{"formula": "Sr3S4", "sg": "Fdd2", "xc": "ML-DD-RSH-CAM with spin-orbit coupling", "predicted band gap [eV]": 3.6}
{"formula": "TiCa₅O₆", "sg": "C2/m", "xc": "ML-r2SCAN+U and HSE06", "static dielectric constant": 15}
{"formula": "amorphous Si₆Te₇₄In₂₀", "xc": "ML-r2SCAN+rVV10", "remark": "a learned potential made the glass", "density [g/cm³]": 5.5}
{"formula": "TiC (100)/BaS₃ (001) interface", "xc": "ML-r2SCAN+rVV10", "remark": "this method failed a lab check", "work of separation [J/m²]": 0.6}